ML estimates for possibly hypothetical materials (not first-principles results):

## Li2SSe2Te [P-1]
ML-r²SCAN and r²SCAN+rVV10 results
static dielectric constant: 18

## Dy2O2Te [Immm]
ML-hybrid DFT (HSE06) results
static dielectric constant: 18

## LuO3Pr [Ibca]
ML-DFT (r2SCAN) results
static dielectric constant: 16

## MgO4SnZr [P-1]
ML-r²SCAN+rVV10 results
static dielectric constant: 22

## LaSe2Tl [R-3m]
ML-HSEsol results
static dielectric constant: 20

## C4H4CuF4N2NbO [Cmce]
ML-r²SCAN and r²SCAN+rVV10 results
static dielectric constant: 5.9

## KMo2O8Y [Pccn]
ML-DFT (r2SCAN) results
static dielectric constant: 9

## AgPS3 [Cm]
ML-hybrid DFT (HSE06) results
static dielectric constant: 8

## GdInSe2 [R-3m]
ML-r²SCAN and r²SCAN+rVV10 results
static dielectric constant: 32

## Ag2B2Se3Te [P21]
ML-hybrid DFT (HSE06) results
static dielectric constant: 10

## Ba3Ni2O5 [Immm]
ML-r²SCAN and HSE06 results
static dielectric constant: 16

## AlBLi2O4 [P21/c]
ML-DFT (r2SCAN) results
static dielectric constant: 5.3